According to ML-DD-RSH-CAM, C substituting for Se (C(Se)) in La3CuGeSe7 (P6_3, hexagonal) (remark: further charges may be stable) has a donor level (1+/0) above Ev of 0.90 eV.
At the ML-HSE06 hybrid DFT level, vanadium substituting for B in RbCd4(BO3)3 (Cm, monoclinic) (remark: further charges may be stable) shows a donor level (1+/0) above Ev of 2.44 eV.
According to ML-HSE06 hybrid DFT, S on N's site in GaAl2N3 (Cm) (remark: further charges may be stable) has a donor level (1+/0) above Ev of 4.50 eV.
According to ML-r²SCAN+rVV10 with HSE06 band edges, Cl on S's site in BS2 (P21/c) (remark: further charges may be stable) has a donor level (1+/0) above Ev of 0.91 eV.